## LuVN2 (space group R-3m, no. 166)
ML-PBEsol + spin-orbit coupling results
electrical resistivity at 300 K: 67 uOhm cm

## Al6Si2Sb3Te30As9 (space group P-1, no. 2), temperature: 300
ML-r²SCAN+rVV10 results
Tr(κ_L)/3 of the isotopically pure material at 300 K (BTE, r2SCAN functional): 0.65 W/(m·K)

## R-3c LaAlO3(11-20) on R-3 MnTiO3(10-14)
ML-r²SCAN+rVV10 with HSE06 band edges results
valence band offset (LaAlO3 relative to MnTiO3): -1.20 eV

## Ca5Nb4O15 (space group P3, no. 143)
ML-DFT-HSE06 results
predicted band gap: 4.61 eV

## Ca8ZnHf2 (space group C2/m)
ML-DFT-r2SCAN results
shear modulus μ: 13.0 GPa

## Mg2V3CdO9F3 (space group P-1)
ML-DFT-r2SCAN results
shear modulus μ: 40.6 GPa

## amorphous Si50Al40Ti10 oxynitride with 26% N
an ML model of a learned potential results
mass density: 2.77 g/cm³

## Sr (space group P63/mmc, no. 194), dilute limit of Nb doping
ML-DFT-r2SCAN results
heat of solution with respect to the pure elemental solute: 1.87 eV

## Ba4Sr8Ta2Rh2O21 (space group R3m, no. 160)
ML-DFT-r2SCAN results
remark: without LO-TO splitting
top zone-centre optical mode: 769 cm-1

## Y3PdSi2(012) (space group Pnma, no. 62)
ML-RPBE results
surface energy σ: 1.06 J m-2

## crystalline NbScN2 on amorphous Al2O3 with 4.5 O/nm² between them
ML-DFT-r2SCAN results
remark: a learned potential made the glass; this method failed a lab check
EWF: 5.19 eV

## ZrFeCoGe2 (space group I-4m2, no. 119)
ML-DFT-r2SCAN results
Drude plasma frequency: 2.90 eV